{"formula": "Zr2Pd8Si", "sg": "Immm", "xc": "ML-r²SCAN", "reflectance (633 nm) [%]": 52.9}
{"formula": "Y8P3NTe3", "sg": "R-3m", "xc": "ML-r²SCAN", "transverse sound speed [km/s]": 3.04}
{"formula": "Ti2AlSi3", "sg": "Fmmm", "xc": "ML-r²SCAN", "plasmonic quality −ε1/ε2 at 633 nm": 0.00}
{"formula": "SrMg11Ti3Zn22Cu2", "sg": "P1", "xc": "ML-r²SCAN", "transverse sound speed [km/s]": 2.74}